Estimates for ideal, clean interfaces

* P-3m1 Ni2In3(0001) on Cmc21 K2Se3(110): ML-predicted r²SCAN+rVV10 (remark: this method failed a lab check: work of separation) ideal work of separation 1.26 J/m²
* Ibam Ti$_6$Ge$_5$(010) grown on Pm-3m AuZn(110): ML-predicted r²SCAN+rVV10 ideal work of separation 2.52 J/m²
* Im-3m Nb(110) grown on I4/m Ta$_4$N$_5$(100): ML-predicted r²SCAN+rVV10 ideal work of separation 3.79 J/m²
* P6$_2$22 NbSi$_2$(10-10) grown on P6$_2$22 NbGe$_2$(10-10): ML-predicted r²SCAN+rVV10 ideal work of separation 4.42 J/m²
* P63/mmc Cd(10-11) on C2 Ni5Ge3(110): ML-predicted r²SCAN+rVV10 ideal work of separation 2.2 J/m²
* P-421m BaS3(001) on Pmn21 AgCd2GaS4(100): ML-predicted r²SCAN+rVV10 ideal work of separation 0.66 J/m²
* I4/m Nb4N5(001) on Pm-3m Sc3InN(100): ML-predicted r²SCAN+rVV10 ideal work of separation 3.52 J/m²
* Fm-3m Al(111) on Fm-3m PbSe(111): ML-predicted r²SCAN+rVV10 (remark: this method failed a lab check: work of separation) ideal work of separation 0.45 J/m²
* P6/mmm ZrB$_2$(10-11) grown on P4$_2$/mnm GeO$_2$(110): ML-predicted r²SCAN+rVV10 (remark: this method failed a lab check: work of separation) ideal work of separation 1.71 J/m²
* Fd-3m NdPt$_2$(110) grown on P4/nmm BiOF(001): ML-predicted r²SCAN+rVV10 (remark: this method failed a lab check: work of separation) ideal work of separation 1.35 J/m²
* Im-3m V(100) grown on P2$_1$/m HfSe$_3$(10-1): ML-predicted r²SCAN+rVV10 (remark: this method failed a lab check: work of separation) ideal work of separation 3.55 J/m²
* P63/mmc MnAs(10-10) on I4/mcm Mo2B(001): ML-predicted r²SCAN+rVV10 ideal work of separation 3.23 J/m²
* P63/mmc Pm(0001) on F-43m SiC(111)B: ML-predicted r²SCAN+rVV10 (remark: this method failed a lab check: work of separation) ideal work of separation 4.13 J/m²
* Imm2 Cu2SnTe3(010) on P-4m2 AlInAs2(112) [zincblende (110)]: ML-predicted r²SCAN+rVV10 (remark: this method failed a lab check: work of separation) ideal work of separation 1.11 J/m²
* Fm-3m NbC(100) grown on Fm-3m Rb$_2$SnCl$_6$(100): ML-predicted r²SCAN+rVV10 (remark: this method failed a lab check: work of separation) ideal work of separation 0.31 J/m²
* I4/m Hf5Te4(100) on R-3m Y2C(10-14): ML-predicted r²SCAN+rVV10 ideal work of separation 0.98 J/m²